Machine-learning estimates for real and hypothetical materials

monoclinic HfNbO4F (Cc) by ML-hybrid DFT (HSE06) => estimated energy gap 4.79 eV
Sc3Ge6N11 (P4bm) by ML-hybrid DFT (HSE06) => estimated energy gap 3.88 eV